# Neural-network predictions for known or invented materials (not calculations)

We ran ML-r2SCAN on Ba₂₁Sr₁₅Zn₅SnRh₆ (space group P4/mmm, No. 123) and found that its plasma frequency is 1.52 eV. We ran ML-r2SCAN on Ba₁₆CuGe₁₅Si₁₆ (space group R3, No. 146) and found that its formation energy is -0.51 eV per atom. When the (010) surface of Ca5Pt2 (space group C2/c) is calculated with ML-r2SCAN, the work function is 2.77 eV. When the point defect Li_{Zn} in Mg₂CdZn₂Se₅ (space group I4̄m2, No. 119) is calculated with ML-HSE06 (remark: further charges may be stable), the transition level above valence band (0/-1) is 0.30 eV. When Cd vacancy in Ag2CdSnS4 (space group Pmn21) is calculated with ML-r²SCAN with HSE06 band edges (remark: further charges may be stable), the transition level above valence band (0/-1) is 0.38 eV. When a HfNbSi₄(115) slab (space group Amm2, No. 38) is calculated with ML-r2SCAN, the surface energy is 1.88 J/m². We ran ML-r2SCAN on Zr₂Mo₃Co (space group P6₃/mmc, No. 194) and found that its bulk modulus is 183 GPa. When KMnTiCl₆ (space group C2/c, No. 15) is calculated with ML-r²SCAN+U+rVV10, the hole mass is 12.8 m_e. We ran ML-r2SCAN on LiBeSb (space group P6₃mc, No. 186) and found that its electronic permittivity is 11.8. When Gd₇LuO₁₂ (space group I2₁2₁2₁, No. 24) is calculated with ML-r²SCAN+D4, the bulk modulus is 147 GPa. We ran ML-r²SCAN+rVV10 on CaGeAs₂Se₅ (space group P4̄m2, No. 115) and found that its formation energy is -0.54 eV per atom. When the (011) surface of Ba₂SnO₄ (barium orthostannate) (space group P2₁/c, No. 14) is calculated with ML-r²SCAN+U, the surface energy is 0.75 J/m².